These calculated values have been blurred a little, so none is exact.

For reference, the approximate DFT (r2SCAN) diffusional activation energy for diffusion of the Ta_Ag-V_Ag complex in elemental silver (remark: The lowest form has the vacancy as far from the guest as the definition allows, so they may repel, and be kept together only by the definition) is about 2.2 eV.
Estimated metastable Ec − ε(0/−1) for P on Si's site next to Ti on Si's site in β-Si3N4 (P63/m) (approximate hybrid DFT (HSE06)): 0.95 eV.
Entry for the Te–Si complex (Te_Sb–Si_Sb) in gallium antimonide: approximate hybrid DFT (HSE06) E_bind (Fermi level in the middle of the gap, > 0 is attractive) = -0.18 eV.
In approximate DFT (r2SCAN), the work per unit area to separate the interface without relaxation associated with the Al2O3/Re3W interface (remark: a learned potential made the glass) is about 1.37 J/m².
For crystalline AgAl on amorphous Al2O3 with 2 O/nm² between them (remark: a learned potential made the glass), approximate DFT (r2SCAN) gives the work per unit area to separate the interface without relaxation as about 1.62 J/m².
System: S on O's site next to Ti on Hf's site in monoclinic HfO2 (P21/c); functional: approximate hybrid DFT (HSE06); metastable Ec − ε(+1/0): about 4.1 eV.
Approximate hybrid DFT (HSE06) predicts the E_bind (Mg_Al⁻¹ + N_O⁺¹ ⇌ (Mg_Al–N_O)⁰, > 0 is attractive) for the N–Mg complex (N_O–Mg_Al) in alpha-aluminum oxide to be 0.7 eV.
The approximate r2SCAN+rVV10 with HSE06 band edges ΔEc (SnSb2Te4 relative to Bi2Se3) for the 2D heterostructure SnSb2Te4/Bi2Se3 (remark: unreliable, as it has next to no gap) is 0.25 eV.
The approximate DFT (r2SCAN) prediction for the E(d = 4.01 Å) − E(nearest pair) for q = +1 (lowest found) of the S–Al complex (S_Ge–Al_Ge) in germanium is 0.79 eV.
If you need the ε(+2/+1) − Ev for the N–Lu complex (N_O–Lu_Hf) in monoclinic hafnia (P21/c) (remark: the host may rearrange around Lu_Hf–N_O(+2); the host may rearrange around Lu_Hf–N_O(+1)), approximate DFT (r2SCAN) gives about 1.00 eV.
System: C substituting for Ge in the amorphous layer at the Ti0.50(Si,Ge)0.50/Si0.5Ge0.5 interface (site 3, coordinated by 5 Ti, 1 Ge and 1 Si, sample 13); functional: approximate HSE06 (VASP, unrelaxed); n-SBH change: about -0.08 eV.
Q: What is the approximate hybrid DFT (HSE06) E_bind (neutral pair from neutral constituents, > 0 is attractive) for the Zn–Zn complex (Zn_Ga–Zn_Ga) in CuAu-I ordered In0.5Ga0.5As (P-4m2, alloy with ordered site occupancy)? A: -0.09 eV.
We report the approximate hybrid DFT (HSE06) Ec − ε(−1/−3) for a vacancy of Hf next to interstitial H in monoclinic HfO2 (P21/c) as about 4.24 eV.
The n-SBH change obtained with approximate r2SCAN (VASP, relaxed) for the antimony impurity occupying silicon site 4 in plane 3, surrounded by 4 Si, at an amorphous Ti0.62Si0.38 contact on silicon (sample 2) is -0.27 eV.
According to approximate r2SCAN (VASP, relaxed), the E_seg relative to the bulk for substitutional S on Si site 1 (2 Ti, 2 Ge and 1 Si neighbors) in plane 1 of the amorphous Ti0.50(Si,Ge)0.50/Si0.5Ge0.5 interface (sample 10) equals about -2.83 eV.
Going by approximate r2SCAN+rVV10 with HSE06 band edges, the ΔEv (Sb2Te2Se relative to PbO) for the 2D heterostructure PbO/Sb2Te2Se (remark: this method failed a lab check: barrier for holes) should be about 0.41 eV.
Applied to P_Ge or P_Si at the Si0.5Ge0.5/Ge(001) heterointerface (1.55×10¹⁴ atoms/cm²) (remark: the alloy is an ordered stand-in), approximate hybrid DFT (HSE06) gives the segregation energy from bulk Si0.5Ge0.5 as 0.05 eV.
